1. bilayer of PdBiSe: ML-r2SCAN+rVV10 (remark: this method failed a lab check) work of separation 0.520 J/m²
2. bilayer of FeTe: ML-r2SCAN+rVV10 (remark: this method failed a lab check) work of separation 0.324 J/m²
3. bilayer of CdBr2: ML-r2SCAN+rVV10 (remark: this method failed a lab check) work of separation 0.185 J/m²
4. bilayer of Nb2CuTe4: ML-r2SCAN+rVV10 (remark: this method failed a lab check) work of separation 0.414 J/m²
5. bilayer of Li2SO3: ML-r2SCAN+rVV10 (remark: this method failed a lab check) work of separation 0.253 J/m²
6. bilayer CaI2: ML-r2SCAN+rVV10 (remark: this method failed a lab check) work of separation 0.163 J/m²
7. bilayer of InS: ML-r2SCAN+rVV10 (remark: this method failed a lab check) work of separation 0.244 J/m²
8. bilayer Hf2PTe2: ML-r2SCAN+rVV10 (remark: this method failed a lab check) work of separation 0.355 J/m²
9. bilayer of YAsSe4: ML-r2SCAN+rVV10 (remark: this method failed a lab check) work of separation 0.259 J/m²
10. bilayer of Nb3OBr7: ML-r2SCAN+rVV10 (remark: this method failed a lab check) work of separation 0.235 J/m²
11. bilayer CrCu2Se4: ML-r2SCAN+rVV10 (remark: this method failed a lab check) work of separation 0.354 J/m²
12. bilayer SrSnF4: ML-r2SCAN+rVV10 (remark: this method failed a lab check) work of separation 0.334 J/m²
13. bilayer of TcTe2: ML-r2SCAN+rVV10 (remark: this method failed a lab check) work of separation 0.329 J/m²
14. bilayer of MgAsSe3: ML-r2SCAN+rVV10 (remark: this method failed a lab check) work of separation 0.242 J/m²
15. bilayer of CuC2S2O6F6: ML-r2SCAN+rVV10 (remark: this method failed a lab check) work of separation 0.162 J/m²